ScRh₃Ge₂ [P6₃/mmc] by ML-r²SCAN → energy of formation -0.82 eV per atom